Estimates for ideal, clean interfaces

| Formula | Method | Remark | W_sep [J/m^2] |
|---|---|---|---|
| Ta(110)/B2O3(01−11) (trigonal boria type) interface | ML-r²SCAN+rVV10 | this method failed a lab check: a work of adhesion's change between two substrates | 1.01 |
| HfSi2(010) (Cmcm)/CsF(100) (Fm-3m) interface | ML-r²SCAN+rVV10 | this method failed a lab check: work of separation | 0.66 |